formula & theory & remark & result \\
\hline
AlGaAs (43.75% Al)/Al0.0625Ga0.9375As0.75P0.25 heterojunction on ZnSe(110) & ML-HSE06 with spin–orbit coupling & this method failed a lab check & electron barrier from Al0.4375Ga0.5625As into Al0.0625Ga0.9375As0.75P0.25 -0.2 eV \\
Ga0.5Al0.5As0.9375Sb0.0625/Al0.125Ga0.875As0.125Sb0.875 heterojunction on InAs(001) & ML-HSE06 with spin–orbit coupling & this method failed a lab check & electron barrier from Ga0.5Al0.5As0.9375Sb0.0625 into Al0.125Ga0.875As0.125Sb0.875 0.3 eV \\
AlAs0.875P0.125/Al0.1875Ga0.8125P0.875Sb0.125 on GaAs(001) & ML-HSE06 with spin–orbit coupling & this method failed a lab check & electron barrier from AlAs0.875P0.125 into Al0.1875Ga0.8125P0.875Sb0.125 0.0 eV \\
GaSb/AlAsP (68.75% P) heterojunction on In0.25Al0.75As(001) & ML-HSE06 with spin–orbit coupling & this method failed a lab check & electron barrier from GaSb into AlAs0.3125P0.6875 -0.5 eV \\